# Approximate values from a learned model

compound  symmetry  theory  unscreened plasma frequency [eV]
intermetallic Zr3Cu2In7  R-3m, no. 166  ML-r2SCAN meta-GGA  3.10
Cu7Ni2Pd10Pt3Au12  P1, no. 1  ML-r2SCAN meta-GGA  4.11
intermetallic Hf2Cu9Ga  Imma, no. 74  ML-r2SCAN meta-GGA  3.70
intermetallic Sr2Al3PdPt5  I4mm, no. 107  ML-r2SCAN meta-GGA  4.05
Ca2HgSi (calcium mercury silicide)  Fm-3m, no. 225  ML-r2SCAN meta-GGA  2.80
Mg30Zr4Ga3Si2Ge6  P1, no. 1  ML-r2SCAN meta-GGA  2.33
intermetallic AgAu6Pt  Ibam, no. 72  ML-r2SCAN meta-GGA  6.75
Ni5Ti(PO4)6  R3  ML-r2SCAN+U  0.40
Pt2ZrGe (platinum zirconium germanide)  Cmcm, no. 63  ML-r2SCAN meta-GGA  3.81
Zr3Nb2Si3 (zirconium niobium silicide)  P63/mcm, no. 193  ML-r2SCAN meta-GGA  2.63
HfZr2ScCu2Rh2  Im-3m, no. 229  ML-r2SCAN meta-GGA  4.32
Ac2Si3PdSn4  P-4m2  ML-r2SCAN meta-GGA  4.23
La2FeNi3Ge4 (lanthanum iron nickel germanide)  P4/mmm, no. 123  ML-r2SCAN meta-GGA  2.66
intermetallic CaLaSc2  R3m, no. 160  ML-r2SCAN meta-GGA  1.85
Eu2Ge  Pnma  ML-r2SCAN meta-GGA  0.57
Sr2Ni3RhSi4 (strontium nickel rhodium silicide)  C2, no. 5  ML-r2SCAN meta-GGA  3.80